- Ca2GeTe3 (space group Immm, No. 71): ML-r²SCAN+rVV10 lateral contraction ratio ν 0.241
- Sc3RuRh8 (space group R3m): ML-r2SCAN lateral contraction ratio ν 0.313
- Cu2NiAg2 (space group I4/mmm, No. 139): ML-r2SCAN lateral contraction ratio ν 0.361
- Rh2Pt4IrCu2Hf2Ba8 (space group Pmmn, No. 59): ML-r2SCAN lateral contraction ratio ν 0.326
- SnRuGa (space group P4/nmm, No. 129): ML-r2SCAN lateral contraction ratio ν 0.298
- Sr3PdS4 (space group Amm2): ML-r2SCAN lateral contraction ratio ν 0.274
- NiRhScMg (space group F-43m, No. 216): ML-r2SCAN lateral contraction ratio ν 0.339
- Y4SiS3 (space group I4/mmm): ML-r2SCAN lateral contraction ratio ν 0.225
- V2Ba5 (space group C2/c, No. 15): ML-r2SCAN lateral contraction ratio ν 0.282
- In7AlP8 (space group F-43m): ML-r²SCAN+rVV10 lateral contraction ratio ν 0.289
- Au2Sr5NaO8 (space group P4/mcc, No. 124): ML-r2SCAN lateral contraction ratio ν 0.300
- C16H10BrNO2 (space group P-1): ML-r²SCAN+rVV10 lateral contraction ratio ν 0.315
- ZrMnTe4 (space group P2/m, No. 10): ML-r²SCAN+rVV10 lateral contraction ratio ν 0.290
- Mn2SeS6 (space group C2/m, No. 12): ML-r²SCAN+rVV10 lateral contraction ratio ν 0.265
- AgPt4Ca2Si3 (space group P-4m2, No. 115): ML-r2SCAN lateral contraction ratio ν 0.421
- Pt5ErSi (space group Amm2, No. 38): ML-r2SCAN lateral contraction ratio ν 0.344
- Al4IrRh2Ga (space group R-3m, No. 166): ML-r2SCAN lateral contraction ratio ν 0.318
- TaMgAsO6 (space group P-31c, No. 163): ML-r2SCAN lateral contraction ratio ν 0.278
- ordered Zn0.5Hg0.5S (space group I-42d, No. 122): ML-r2SCAN lateral contraction ratio ν 0.348
- PtAg6InMnY (space group I-4m2, No. 119): ML-r2SCAN lateral contraction ratio ν 0.358
- Au11Bi2CuSc4Mg2 (space group P4/mmm, No. 123): ML-r2SCAN lateral contraction ratio ν 0.385
- Sc3PtZn8 (space group R3m): ML-r2SCAN lateral contraction ratio ν 0.265
- Y4GeSb2S (space group P2/m, No. 10): ML-r2SCAN lateral contraction ratio ν 0.236
- InNi2Ce2 (space group P4/mbm, No. 127): ML-r2SCAN lateral contraction ratio ν 0.325
- C10H24Si2O14 (space group P-1): ML-r²SCAN+rVV10 lateral contraction ratio ν 0.297
- Cu6TiHf2 (space group P6/mmm, No. 191): ML-r2SCAN lateral contraction ratio ν 0.322
- NbIrMnNi9 (space group R3m): ML-r2SCAN lateral contraction ratio ν 0.314
- Bi3In2Zn3Sr6O16 (space group C2, No. 5): ML-r2SCAN lateral contraction ratio ν 0.307
- SnSrS2 (space group P4/mmm, No. 123): ML-r2SCAN lateral contraction ratio ν 0.259
- ZrLiYS4 (space group Imma, No. 74): ML-r2SCAN lateral contraction ratio ν 0.299
- MgTi3Co4 (space group Im-3m): ML-r2SCAN lateral contraction ratio ν 0.232
- Cu3La5 (space group P4/mmm, No. 123): ML-r2SCAN lateral contraction ratio ν 0.288